{"formula": "trigonal Gd8Bi2O15", "sg": "P-3m1, No. 164", "case": "oxygen vacancy (V_O)", "xc": "ML-DD-RSH-CAM", "remark": "further charges may be stable", "(+/0) defect level above the top of the valence band [eV]": 3.1}
{"formula": "hexagonal Sr4Nb2O9", "sg": "P6_3/m, No. 176", "case": "tungsten atom occupying a niobium lattice site (W_Nb)", "xc": "ML-DD-RSH-CAM", "remark": "further charges may be stable", "(+/0) defect level above the top of the valence band [eV]": 5.0}
{"formula": "monoclinic Ca2BiF", "sg": "P2_1/c, No. 14", "case": "lanthanum atom occupying a calcium lattice site (La_Ca)", "xc": "ML-DFT-HSE06", "remark": "further charges may be stable", "(+/0) defect level above the top of the valence band [eV]": 1.4}
{"formula": "monoclinic K6P2WS2O9", "sg": "P2_1/m, No. 11", "case": "barium atom occupying a potassium lattice site (Ba_K)", "xc": "ML-r²SCAN with HSE06 band edges", "remark": "further charges may be stable", "(+/0) defect level above the top of the valence band [eV]": 3.3}
{"formula": "rhombohedral CdAlSbS", "sg": "R3m, No. 160", "case": "zinc atom occupying a cadmium lattice site (Zn_Cd)", "xc": "ML-DFT-HSE06", "remark": "further charges may be stable", "(+/0) defect level above the top of the valence band [eV]": 0.0}
{"formula": "tetragonal CuPO2", "sg": "I-42d, No. 122", "case": "oxygen vacancy (V_O)", "xc": "ML-DD-RSH-CAM", "remark": "further charges may be stable", "(+/0) defect level above the top of the valence band [eV]": 1.1}
{"formula": "monoclinic AcTaO4", "sg": "P2/c, No. 13", "case": "actinium self-interstitial (Ac_i)", "xc": "ML-DFT-HSE06", "remark": "further charges may be stable", "(+/0) defect level above the top of the valence band [eV]": 4.8}
{"formula": "Ba3AlP3", "sg": "Pnma", "case": "interstitial P", "xc": "ML-DFT-HSE06", "remark": "further charges may be stable", "(+/0) defect level above the top of the valence band [eV]": 0.7}